At the ML-r2SCAN+rVV10 level, amorphous Hf62Zr21Sn12Sr5 oxynitride with 6% N (remark: a learned potential made the glass) shows a density ρ of 8.08 g cm⁻³.
According to ML-r2SCAN+rVV10, amorphous silicon calcium germanium oxynitride (Si₀.₆Ca₀.₂₄Ge₀.₁₆O₀.₄₆₅N₀.₈₆₃) (remark: a learned potential made the glass) has a density ρ of 3.22 g cm⁻³.
At the ML-r2SCAN+rVV10 level, amorphous Sn₀.₆₄Ga₀.₃₂Ge₀.₀₄Ox (remark: a learned potential made the glass) shows a density ρ of 6.19 g cm⁻³.
According to ML-r2SCAN+rVV10, amorphous aluminum lanthanum oxide (La/(Al+La) = 0.06) (remark: a learned potential made the glass) has a density ρ of 3.44 g cm⁻³.
At the ML-r2SCAN+rVV10 level, amorphous scandium aluminum silicon oxynitride (Sc₀.₇₃Al₀.₁₈Si₀.₀₉O₀.₉₅₈N₀.₃₉₁) (remark: a learned potential made the glass) shows a density ρ of 3.62 g cm⁻³.
According to ML-r2SCAN+rVV10, amorphous Si₀.₅₈P₀.₂₁B₀.₁₇Ba₀.₀₄Ox (remark: a learned potential made the glass) has a density ρ of 2.38 g cm⁻³.
At the ML-r2SCAN+rVV10 level, amorphous La₀.₄₃Si₀.₂₅W₀.₂₄Sn₀.₀₈Ox (remark: a learned potential made the glass) shows a density ρ of 5.63 g cm⁻³.
According to ML-r2SCAN+rVV10, amorphous Zn–Al–As–Se (14 at.% Zn, 11 at.% Al, 23 at.% As and 52 at.% Se) (remark: a learned potential made the glass) has a density ρ of 4.38 g cm⁻³.